Formula  Method  Remark  Interfacial work of separation [J/m2]
hexagonal La(0001) on top of tetragonal Cu2S(101)  ML-r²SCAN+rVV10  this method failed a lab check  2.5
perovskite SrBiO3(10-1) on top of tetragonal CdSnAs2(110), lattice match 4  ML-r²SCAN+rVV10  this method failed a lab check  1.5
Im-3m Ta(110) on Pnnm FeP2(101)  ML-r²SCAN+rVV10  this method failed a lab check  4.8
Fm-3m LiF(100) on R-3c AlF3(11-20), fit 2  ML-r²SCAN+rVV10  this method failed a lab check  0.6
Fm-3m LiBr(100) on P63/mmc BaAgSb(0001), fit 3  ML-r²SCAN+rVV10  this method failed a lab check  0.2
monoclinic BiO2(111) on top of hexagonal Ti(0001)  ML-r²SCAN+rVV10  this method failed a lab check  6.4
Chevrel-phase Mo3Te4(10-11) on top of TaN(11-20) (P-62m)  ML-r²SCAN+rVV10  this method failed a lab check  0.7
trigonal Nd2O2Se(0001) on top of tetragonal CuInS2(101)  ML-r²SCAN+rVV10  this method failed a lab check  0.6
cubic Ar(110) on top of cubic BaO(100), lattice match 2  ML-r²SCAN+rVV10  this method failed a lab check  0.1
Fm-3m CeO2(111) on Fm-3m Pt(111)  ML-r²SCAN+rVV10  this method failed a lab check  1.8
orthorhombic LaYO3(001) on top of orthorhombic BaTiO3(010)  ML-r²SCAN+rVV10  this method failed a lab check  2.6
fcc Ag(100) on top of hexagonal MoTe2(0001)  ML-r²SCAN+rVV10  this method failed a lab check  0.8
rhombohedral Ti5Al2C3(0001) on top of cubic TaC(100)  ML-r²SCAN+rVV10  this method failed a lab check  3.9
CaCu5-type YCo5(11-21) on top of orthorhombic Nb2B3(010)  ML-r²SCAN+rVV10  this method failed a lab check  4.5
tetragonal TaP(001) on top of trigonal InSiTe3(0001)  ML-r²SCAN+rVV10  this method failed a lab check  2.5
P3121 Te(10-10) on Fm-3m ScS(100)  ML-r²SCAN+rVV10  this method failed a lab check  1.0
monoclinic TaTe2(20-1) on top of hexagonal MoSe2(0001)  ML-r²SCAN+rVV10  this method failed a lab check  0.3
fcc Cu(111) on top of zircon-type HfSiO4(110), lattice match 2  ML-r²SCAN+rVV10  this method failed a lab check  0.8
chalcopyrite MgGeP2(100) on top of HfO2(112) (I4_1/amd)  ML-r²SCAN+rVV10  this method failed a lab check  1.2
hexagonal Zn(0001) on top of cubic HfO2(110), lattice match 4  ML-r²SCAN+rVV10  this method failed a lab check  0.9
P63/mmc BaAgSb(0001) on Fd-3m Si(110), fit 2  ML-r²SCAN+rVV10  this method failed a lab check  0.9
tetragonal SnO(001) on top of cubic Si(110), lattice match 4  ML-r²SCAN+rVV10  this method failed a lab check  1.0
tetragonal ZrAl3(101) on top of α-CdP2(100)  ML-r²SCAN+rVV10  this method failed a lab check  1.5
Fm-3m NaCl(100) on Fm-3m AgCl(110), fit 3  ML-r²SCAN+rVV10  this method failed a lab check  0.4